At the ML-DD-RSH-CAM level, In_Sn in Ba3Sn2 in P4_32_12 (remark: further charges may be stable) shows a (+1/0) CTL above the VBM of 0.15 eV.
According to ML-HSE06, melt-quenched amorphous Ge23Sb14Te5Se58 (at.%) (remark: a learned potential made the glass) has a predicted bandgap energy with band tails omitted of 2.10 eV.